Estimates for ideal, clean interfaces

Crystal; Theory; Remark; Work of separation [J/m2]
Pb(001)–MgF₂(100) (rutile type) interface; ML-estimated r2SCAN+rVV10; this method failed a lab check: a work of adhesion's change between two substrates; 0.28
Pm-3m TbMg(110) on Ibam SiS2(110); ML-estimated r2SCAN+rVV10; this method failed a lab check: work of separation; 1.4